Neural-network predictions for known or invented materials

ML-HSE06 + SOC gives the interface of Al0.0625Ga0.9375As0.625P0.375 with Al0.125Ga0.875As0.25P0.75, coherently strained to (001)-oriented In0.75Al0.25As (remark: this method failed a lab check) a valence-band offset (Al0.0625Ga0.9375As0.625P0.375 minus Al0.125Ga0.875As0.25P0.75) of 0.1 eV. ML-r2SCAN+rVV10 with HSE06 band edges predicts that cubic BaZrO3(100)/cubic Cu3NbS4(110) has a valence-band offset (BaZrO3 minus Cu3NbS4) of -1.2 eV. ML-DFT (r2SCAN) predicts that a dilute S dopant in Cu has a heat of solution ΔH_sol from the pure element of 0.7 eV. ML-DFT (r2SCAN) predicts that Rb2AlH4F (P4/mmm, No. 123) has an average electron effective mass of 0.5 m_0. ML-DFT (r2SCAN) gives Li6PF3 (Cmmm) an average electron effective mass of 0.6 m_0. ML-r2SCAN+rVV10 gives S and Se on each other's sites in Ge2SeS (R3m) (charge: 0) an energy required to interchange two atoms on nearby lattice sites of -0.1 eV. ML-r2SCAN+rVV10 gives In(101) on Al-ended Ta2AlC(0001) (211 MAX structure) (remark: this method failed a lab check) a work of separation (WoS) of 1.8 J/m^2. ML-r2SCAN+U gives LaB2O5 (Cmc21) an E_form of -2.9 eV atom⁻¹.